Within ML-r2SCAN+rVV10 with HSE06 band edges, Hf (10-11)/CaMnO3 (010) (remark: this method failed a lab check) is found to have an n-type barrier height of -0.32 eV.

Within ML-r2SCAN+rVV10 with HSE06 band edges, Fm-3m ThN(111) on Cmce Ba2PdF6(100) (remark: this method failed a lab check) is found to have an n-type barrier height of 1.14 eV.

Nb (110)/CuScO2 (10-10) was studied in ML-r2SCAN+rVV10 with HSE06 band edges (remark: this method failed a lab check), where its n-type barrier height equals 1.53 eV.

Within ML-r2SCAN+rVV10 with HSE06 band edges, P4/mmm FePt(001) on P-3m1 CaMg2N2(0001) (remark: this method failed a lab check) is found to have an n-type barrier height of 2.32 eV.

Within ML-r2SCAN+rVV10 with HSE06 band edges, I4/mmm Gd2BiO2(101) on P21/c HfO2(10-1) (remark: this method failed a lab check; 4f levels left out) is found to have an n-type barrier height of 1.61 eV.

LaRh (010)/InS (010), coincidence cell 4 was studied in ML-r2SCAN+rVV10 with HSE06 band edges (remark: this method failed a lab check), where its n-type barrier height equals 0.66 eV.

P6/mmm YCu5(10-10) on Fm-3m Mg2Sn(111) was studied in ML-r2SCAN+rVV10 with HSE06 band edges (remark: this method failed a lab check), where its n-type barrier height equals 0.04 eV.

Within ML-r2SCAN+rVV10 with HSE06 band edges, Ta3Al2C (100)/Cu2CdSiTe4 (103) (remark: this method failed a lab check) is found to have an n-type barrier height of 0.67 eV.